Machine-learning estimates, not calculations

## hafnium(IV) oxide (space group Pca2_1), Ba-Mg pair (Ba_Hf–Mg_Hf)
surrogate HSE06 results
binding energy of the complex (Ba_Hf^0 + Mg_Hf^0 ⇌ (Ba_Hf-Mg_Hf)^0, positive means attraction): 1.9 eV

## 4H-carborundum, B-Te pair (B_C–Te_C)
ML-estimated HSE06 results
binding energy of the complex (B_C^- + Te_C^2+ ⇌ (B_C-Te_C)^+, positive means attraction): 1.1 eV